- Rh(111) on a TiC(001) substrate: ML-r2SCAN+rVV10 (remark: this method failed a lab check) equilibrium wetting angle θ$_{eq}$ 65 °
- Ni(111) on Pt2Si(101) (ThH2 structure): ML-r2SCAN+rVV10 (remark: this method failed a lab check) equilibrium wetting angle θ$_{eq}$ 72 °
- Al(111) on a Mg-terminated KMgF$_{3}$(001) substrate: ML-r2SCAN+rVV10 (remark: this method failed a lab check) equilibrium wetting angle θ$_{eq}$ 130 °
- Mo(110) on a Re-terminated ReB$_{2}$(0001) substrate: ML-r2SCAN+rVV10 (remark: this method failed a lab check) equilibrium wetting angle θ$_{eq}$ 47 °
- Ni(111) on a NbC(110) substrate: ML-r2SCAN+rVV10 (remark: this method failed a lab check) equilibrium wetting angle θ$_{eq}$ 37 °
- Mg(0001) on ScPO4(100) (zircon structure): ML-r2SCAN+rVV10 (remark: this method failed a lab check) equilibrium wetting angle θ$_{eq}$ 97 °
- Ir(111) on a ZrN(001) substrate: ML-r2SCAN+rVV10 (remark: this method failed a lab check) equilibrium wetting angle θ$_{eq}$ 68 °
- RuAl(110) on YVO4(100) (zircon structure): ML-r2SCAN+rVV10 (remark: this method failed a lab check) equilibrium wetting angle θ$_{eq}$ 130 °
- Rh(111) on TaSi2(10−11) (C40 structure): ML-r2SCAN+rVV10 (remark: this method failed a lab check) equilibrium wetting angle θ$_{eq}$ 35 °
- CuZn(110) on Pt2Si(101) (ThH2 structure): ML-r2SCAN+rVV10 (remark: this method failed a lab check) equilibrium wetting angle θ$_{eq}$ 43 °
- Mg(0001) on MoB(110) (α-MoB structure): ML-r2SCAN+rVV10 (remark: this method failed a lab check) equilibrium wetting angle θ$_{eq}$ 0 °
- Fe(110) on a Mo$_{2}$N(100) substrate: ML-r2SCAN+rVV10 (remark: this method failed a lab check) equilibrium wetting angle θ$_{eq}$ 67 °
- Sr(111) on a Ni$_{2}$Si(100) substrate: ML-r2SCAN+rVV10 (remark: this method failed a lab check) equilibrium wetting angle θ$_{eq}$ 0 °
- Ir(111) on a Ni$_{2}$Si(100) substrate: ML-r2SCAN+rVV10 (remark: this method failed a lab check) equilibrium wetting angle θ$_{eq}$ 64 °
- K(110) on Ti-ended Ti2SnC(0001) (211 MAX structure): ML-r2SCAN+rVV10 (remark: this method failed a lab check) equilibrium wetting angle θ$_{eq}$ 0 °
- Pb(001) on SrHfO3(001) (orthorhombic perovskite structure): ML-r2SCAN+rVV10 (remark: this method failed a lab check) equilibrium wetting angle θ$_{eq}$ 80 °